Neural-network predictions for possibly hypothetical materials (not simulated directly).

We ran an ML model of a learned potential on melt-quenched amorphous Ge–Si–As (8 at.% Ge, 19 at.% Si and 73 at.% As) and found that its density ρ is 4.19 g/cc.
When melt-quenched amorphous Al0.52Y0.36Si0.12Ox is calculated with an ML model of a learned potential, the density ρ is 3.77 g/cc.
When melt-quenched amorphous Al–Ge–As–Te–Se (22 at.% Al, 31 at.% Ge, 16 at.% As, 9 at.% Te and 22 at.% Se) is calculated with an ML model of a learned potential, the density ρ is 4.44 g/cc.
When melt-quenched amorphous Al–Ge–As–Se (24 at.% Al, 11 at.% Ge, 13 at.% As and 52 at.% Se) is calculated with an ML model of a learned potential, the density ρ is 4.00 g/cc.
We ran an ML model of a learned potential on amorphous Ge23Sb10Si16Te51 and found that its density ρ is 4.97 g/cc.
We ran an ML model of a learned potential on melt-quenched amorphous Y-Si-O-N (cation ratio Y:Si = 59:41, N/(N+O) = 0.37) and found that its density ρ is 4.39 g/cc.
When melt-quenched amorphous Si0.55Mg0.45Ox is calculated with an ML model of a learned potential, the density ρ is 2.55 g/cc.
When melt-quenched amorphous Al-Si-Ta-O-N (cation ratio Al:Si:Ta = 51:34:15, N/(N+O) = 0.21) is calculated with an ML model of a learned potential, the density ρ is 3.73 g/cc.